Machine-learning estimates (not first-principles results).

Within ML-HSE06+D3, orthorhombic NaSbSe$_{2}$ in Pna2$_{1}$ is found to have an estimated band gap of 1.76 eV. trigonal Ce$_{2}$NiSiI$_{2}$ in P3m1 was studied in ML-HSE06, where its estimated band gap equals 0.05 eV. Sr12Y7Ti9P2O38 in Cmm2 was studied in ML-HSE06, where its estimated band gap equals 1.10 eV. rhombohedral Na$_{15}$Mg$_{6}$Cu$_{15}$Si$_{6}$Se$_{7}$ in R3 was studied in ML-HSE06, where its estimated band gap equals 0.44 eV.